Surrogate-model predictions

At the estimated r²SCAN+rVV10 level, Fm-3m TaN(100) on Fm-3m VN(100) shows a work per unit area to separate the interface into two free surfaces of 1.9 J/m².

According to estimated r²SCAN+rVV10, hexagonal AlB2(0001) grown on cubic CoSi2(111) has a work per unit area to separate the interface into two free surfaces of 2.3 J/m².

At the estimated r²SCAN+rVV10 level, the N-terminated Ti3AlN(001)/Co(0001) interface (remark: this method has passed no lab check, and failed one on pairs that react) shows a reversible work per unit area to separate the interface into two free surfaces of 3.5 J/m².

At the estimated r²SCAN+rVV10 level, monoclinic Co2Al9(001) grown on chalcopyrite MgGeAs2(001) (remark: this method failed a lab check: work of separation) shows a work per unit area to separate the interface into two free surfaces of 2.2 J/m².

According to estimated r²SCAN+rVV10, orthorhombic Cu2GeTe3(121) grown on hexagonal Na3Sb(10-10) (remark: this method failed a lab check: work of separation) has a work per unit area to separate the interface into two free surfaces of 0.7 J/m².

According to estimated r²SCAN+rVV10, Cmmm Ta5B6(010) on Fm-3m Al(100) has a work per unit area to separate the interface into two free surfaces of 3.6 J/m².

At the estimated r²SCAN+rVV10 level, cubic Dy2O3(110) grown on perovskite GdGaO3(100) shows a work per unit area to separate the interface into two free surfaces of 2 J/m².

According to estimated r²SCAN+rVV10, C40 NbGe2(0001) grown on rhombohedral Al2O3(0001) (remark: this method failed a lab check: work of separation) has a work per unit area to separate the interface into two free surfaces of 1.4 J/m².

At the estimated r²SCAN+rVV10 level, cubic YPd3(111) grown on tetragonal Ba2TiSi2O8(100) (remark: this method failed a lab check: work of separation) shows a work per unit area to separate the interface into two free surfaces of 1.1 J/m².

At the estimated r²SCAN+rVV10 level, cubic Nb3Ge(100) grown on cubic FeS2(100) (remark: this method failed a lab check: work of separation) shows a work per unit area to separate the interface into two free surfaces of 3.5 J/m².

According to estimated r²SCAN+rVV10, hexagonal HfB2(11-20) grown on hexagonal WC(10-10) has a work per unit area to separate the interface into two free surfaces of 4.5 J/m².

At the estimated r²SCAN+rVV10 level, Na(110) on YTaO4(010) (M′-fergusonite structure) (remark: this method failed a lab check: a work of adhesion's change between two substrates) shows a reversible work per unit area to separate the interface into two free surfaces of 0.7 J/m².